# Neural-network predictions for materials that may not exist

| Compound | Symmetry | System | Functional | Result |
|---|---|---|---|---|
| Mg8RhAu2 | C2/m, monoclinic | - | ML-r2SCAN | mean atomic volume 19.1 A^3/atom |
| ordered Ba0.25Sr0.75S | P4/mmm, tetragonal | absolute temperature 300 K | ML-r2SCAN+rVV10 | 50% quantile of the κL-weighted phonon frequency distribution 50.8 1/cm |
| Ta2V12IrRu15W2 | Immm, orthorhombic | - | ML-r2SCAN | mean atomic volume 13.8 A^3/atom |
| Ta4GeAs3 | P6_3/mmc, hexagonal | - | ML-r2SCAN | hydrostatic bulk modulus 177 GPa |
| V4FeNi | I422, tetragonal | - | ML-r2SCAN | spin polarization of the current 0 % |
| RhVO4 | Cmcm, orthorhombic | - | ML-r2SCAN | minimum lattice thermal conductivity κ_min 1.37 W m⁻¹ K⁻¹ |
| ScCaHfAg | Cmcm, orthorhombic | - | ML-r2SCAN | elastic anisotropy index Aᵁ 0.47 |
| Lu3AlO6 | Cmc21 | - | ML-r2SCAN | elastic stiffness constant C11 290 GPa |